Estimates for ideal, clean interfaces

According to ML-estimated r2SCAN+rVV10, P4̄2m AgIn₅Se₈(001) grown on Fm3̄m NiO(100) has a work of separation of 0.77 J/m². According to ML-estimated r2SCAN+rVV10, Fm3̄m ErAs(100) grown on P6₃/mmc Os(0001) has a work of separation of 2.73 J/m². At the ML-estimated r2SCAN+rVV10 level, Ir(001)/CuAl2-structured Ni₂B(101) (remark: this method has passed no lab check, and failed one on pairs that react) shows a work of separation of 4.94 J/m². According to ML-estimated r2SCAN+rVV10, Pm-3m VIr3(110) on Fm-3m Al(111) has a work of separation of 4.94 J/m². At the ML-estimated r2SCAN+rVV10 level, RuAl(110)/orthorhombic perovskite-structured YAlO₃(010) (remark: this method failed a lab check: a work of adhesion's change between two substrates) shows a work of separation of 2.36 J/m². According to ML-estimated r2SCAN+rVV10, Cmcm CaTi₂O₄(001) grown on R3̄c Ni₃C(011̄2) has a work of separation of 2.26 J/m². At the ML-estimated r2SCAN+rVV10 level, P4̄2₁c Pd₄Se(100) grown on Fm3̄m ScSe(100) shows a work of separation of 2.77 J/m². According to ML-estimated r2SCAN+rVV10, Fm3̄m Au(110) grown on P4̄m2 Ga₂AsP(112) [zincblende (110)] (remark: this method failed a lab check: work of separation) has a work of separation of 1.43 J/m². At the ML-estimated r2SCAN+rVV10 level, Pmc2₁ AlInN₂(100) [wurtzite (11-20)] grown on P4/nmm Bi₂OS₂(001) shows a work of separation of 1.44 J/m². According to ML-estimated r2SCAN+rVV10, I4/mcm Fe2B(211) on R-3m HgIn(01-12) has a work of separation of 1.99 J/m². According to ML-estimated r2SCAN+rVV10, Pnnm CuSe₂(101) grown on I4̄2d AgGaSe₂(101) (remark: this method failed a lab check: work of separation) has a work of separation of 0.38 J/m². According to ML-estimated r2SCAN+rVV10, Fd-3m Pd13Te3(100) on Pm-3m ZrIr3(100) has a work of separation of 4.12 J/m². At the ML-estimated r2SCAN+rVV10 level, I4̄2d CaGeN₂(100) grown on I4/mmm BaO₂(110) shows a work of separation of 1.19 J/m². According to ML-estimated r2SCAN+rVV10, Im3̄m W(110) grown on Fd3̄m ScNi₂(111) has a work of separation of 4.97 J/m². According to ML-estimated r2SCAN+rVV10, Fm3̄m Cu(111) grown on Pm3̄m TiRe(100) has a work of separation of 3.96 J/m². At the ML-estimated r2SCAN+rVV10 level, P6/mmm SrAg₅(101̄0) grown on Pm3̄m HfRu(110) shows a work of separation of 2.44 J/m². According to ML-estimated r2SCAN+rVV10, I4̄2d ZnSiAs₂(110) grown on R3̄m NaLuS₂(101̄4) has a work of separation of 0.53 J/m². According to ML-estimated r2SCAN+rVV10, P6/mmm YGa2(10-11) on Pmmn Ag3Sn(100) has a work of separation of 1.8 J/m². According to ML-estimated r2SCAN+rVV10, Fm-3m YH2(110) on I4/mcm Co2B(110) has a work of separation of 3.27 J/m². According to ML-estimated r2SCAN+rVV10, I4/m Nb₄N₅(001) grown on P4/nmm AcOBr(001) (remark: this method failed a lab check: work of separation) has a work of separation of 0.39 J/m². At the ML-estimated r2SCAN+rVV10 level, R-3m Tl2O(0001) on P-3m1 Ba5Nb4O15(0001) shows a work of separation of 0.46 J/m². According to ML-estimated r2SCAN+rVV10, Fm3̄m NdSb(100) grown on P2/c InTaO₄(010) (remark: this method failed a lab check: work of separation) has a work of separation of 1.14 J/m². At the ML-estimated r2SCAN+rVV10 level, Nb(110)/sinoite-structured Si₂N₂O(110) (remark: this method failed its lab check) shows a work of separation of 2.56 J/m². According to ML-estimated r2SCAN+rVV10, Cc Cu2SnS3(010) on F-43m BeTe(110) has a work of separation of 1.33 J/m². According to ML-estimated r2SCAN+rVV10, P3̄m1 SrMg₂N₂(0001) grown on P6₃/mmc MoTe₂(0001) has a work of separation of 0.6 J/m². At the ML-estimated r2SCAN+rVV10 level, Pm-3m SrHg(110) on I41/amd SrCu2O2(100) (remark: this method failed a lab check: work of separation) shows a work of separation of 1.34 J/m². According to ML-estimated r2SCAN+rVV10, Pm3̄m AuZn(110) grown on P4/mmm CoPt(001) has a work of separation of 3.87 J/m². At the ML-estimated r2SCAN+rVV10 level, Pnma ZrGe(001) grown on Pbcn W₂C(101) shows a work of separation of 3.89 J/m². According to ML-estimated r2SCAN+rVV10, P6₃/mmc Zr(0001) grown on C2/m TaSb₂(101̄) has a work of separation of 2.56 J/m². According to ML-estimated r2SCAN+rVV10, Fm3̄m Cu(111) grown on F4̄3m CuBr(110) (remark: this method failed a lab check: work of separation) has a work of separation of 0.99 J/m². According to ML-estimated r2SCAN+rVV10, Fm3̄m Co₂FeAl(111) grown on I4/mcm Fe₂B(101) has a work of separation of 3.98 J/m². At the ML-estimated r2SCAN+rVV10 level, Pnma PtSi(101) grown on P4/mmm FePt(001) shows a work of separation of 3.69 J/m².